Be5Cd5Te2S8 (space group I-4m2), (001) surface, from the bulk band edges; ML-hybrid DFT (HSE06); ionization energy 4.93 eV
melt-quenched amorphous Ge0.89Al0.11OxNy (N/(N+O) = 0.19); an ML model of a learned potential; density 3.54 g/cm3
Ca2Be19N14 (space group P1), interstitial N; ML-hybrid DFT (HSE06) (remark: further charges may be stable); (0/−1) charge transition level above the VBM 1.69 eV
C12H16CoN2O6 (space group C2/c, no. 15), (20-1) surface, from the bulk band edges; ML-r²SCAN+rVV10; ionization energy 4.97 eV